Q: What does ML-r2SCAN+rVV10 give for amorphous Si55W45 at 2.215 g/cm³ (remark: a learned potential made the glass)?
A: The energy of formation from the elements is 0.28 eV per atom.